The following values are all machine-learning estimates of the named functional's results, rather than calculations or measurements. Some random noise has been added.

For reference, the ML-predicted HSE06 pairwise binding energy for a single Te atom replacing O paired with the Fe interstitial at nearest-neighbour distance in tetragonal SrTiO3 (remark: all defects neutral) is about 0.3 eV.
Based on ML-predicted HSE06, the interstitial trapping energy (energy before capture minus energy after, neutral charge states throughout) for the vacancy-dopant cluster SeV in Si with a single Sc interstitial attached is estimated at about 2.9 eV.
The entry for the Ag_i defect where TiCu2Al meets Si(111) (remark: an idealized interface) records the ML-predicted r2SCAN segregation energy (best interface site versus semiconductor bulk, negative values favour pile-up) as about -1.5 eV.
In the ML-predicted r2SCAN description of a substitutional In atom at the interface of YPt2 on Si(110) (remark: an idealized interface), the segregation energy (final minus initial energy as the dopant leaves the semiconductor interior for the best interface site) is about -1.7 eV.
Applied to the Ru interstitial and the B_i defect in adjacent positions in the silicon lattice, ML-predicted HSE06 gives the pair binding strength (energy by which the neutral pair lies below its separate neutral constituents) as about 2.1 eV.
In the case of V(110)/HfC(110) (rock salt structure) with B at 0.40 monolayer coverage between film and substrate (remark: not checked against measurements), the work of separation from ML-predicted r2SCAN is 5.0 J/m2.
The interstitial trapping energy that ML-predicted HSE06 assigns to Ta at an interstitial site trapped by a vacant site bordered by one Mg in substitutional positions in Ge (Fd-3m) (remark: all defects neutral) is 2.9 eV.
For the bulk-to-interface transfer energy (dopant energy at the best interface site minus that in the semiconductor) of a single As atom replacing Si sitting between the Ni2Si film and the SiGe(110) surface (remark: an idealized interface), ML-predicted r2SCAN yields about -0.5 eV.
Based on ML-predicted HSE06, the neutral binding energy (referenced to the two isolated neutral defects, positive if pairing is favoured) for Se substituting for O and the Cu interstitial side by side in wurtzite ZnO is estimated at -0.1 eV.
We consider the C interstitial at the interface that Si(110) forms with YB12 (remark: an idealized interface), for which the ML-predicted r2SCAN energy of segregation (dopant at the optimal interface site minus dopant in the semiconductor) is -1.81 eV.
ML-predicted HSE06 | substitutional S on the P site paired with an extra Au atom between lattice sites at nearest-neighbour distance in GaP | binding energy (energy released when two neutral defects form a neutral pair) | about 1.5 eV
The ML-predicted HSE06 number for the neutral-pair binding energy of a substitutional Y atom next to an extra Hf atom between lattice sites in Ge (Fd-3m) is about 2.4 eV.
Density functional theory with ML-predicted r2SCAN puts the segregation energy per atom (most stable interface position minus a position inside the semiconductor) for one Cr atom in an interstitial position at the plane of contact between Os (hcp) and Si(111) (remark: an idealized interface) at about -2.9 eV.
The relaxed work of separation for Na(110) on TiSi2(001) (C54 structure) with F at 0.88 monolayer coverage where the two meet (remark: this method has passed no lab check, and failed one on pairs that react), according to ML-predicted r2SCAN+rVV10, is 1.3 J/m2.
The ML-predicted HSE06 value of the interstitial trapping energy for the defect in silicon made by adding one vanadium atom in an interstitial position to a vacancy decorated with two Ge on adjacent substitutional sites (remark: all defects neutral) is 3.20 eV.
